ML estimates for known or invented materials (not simulated directly).

According to ML-r2SCAN+rVV10, the (001) surface of K2Pd3S4 (space group Fmmm) has an ionization potential of 4.02 eV. According to ML-r2SCAN+rVV10, Ra4ON2 (space group Cmc2_1, #36) has a predicted bandgap of 0.34 eV.